Machine-learning estimates for materials that may not exist (not first-principles results):

Task: estimate the ML-r²SCAN with HSE06's shift result for amorphous Al57Si27Y16 oxide (remark: a learned potential made the glass; this method failed a lab check).
Answer: estimated band gap energy by the Tauc method 6.20 eV

Q: What does ML-r²SCAN with HSE06's shift give for amorphous Ga26Se40S34 (remark: a learned potential made the glass; this method failed a lab check)?
A: The estimated band gap energy by the Tauc method is 1.53 eV.

Q: What does ML-r²SCAN with HSE06's shift give for amorphous GeSbTeS (atomic ratio Ge:Sb:Te:S = 66:3:20:11) (remark: a learned potential made the glass; this method failed a lab check)?
A: The estimated band gap energy by the Tauc method is 0.34 eV.

Task: estimate the ML-r²SCAN with HSE06's shift result for amorphous Si–Al–Y–O–N (25 at.% Si, 13.9 at.% Al, 2 at.% Y, 29.5 at.% O and 29.5 at.% N) (remark: a learned potential made the glass; this method failed a lab check).
Answer: estimated band gap energy by the Tauc method 4.94 eV